Machine-learning estimates, not calculations

{"formula": "film of fcc Al(111) on hexagonal Ti2InN(0001)", "xc": "ML-estimated r2SCAN+rVV10", "ideal work of separation [J/m2]": 3.72}
{"formula": "film of hexagonal Ni3N(11-21) on hexagonal C(0001)", "xc": "ML-estimated r2SCAN+rVV10", "ideal work of separation [J/m2]": 0.38}
{"formula": "P42/mnm MoO2(100) on Pm-3m CsPbF3(110)", "xc": "ML-estimated r2SCAN+rVV10", "remark": "this method failed a lab check: work of separation", "ideal work of separation [J/m2]": 0.87}
{"formula": "I4/mmm Gd2BiO2(101) on P6/mmm ThNi2(10-10)", "xc": "ML-estimated r2SCAN+rVV10", "ideal work of separation [J/m2]": 2.18}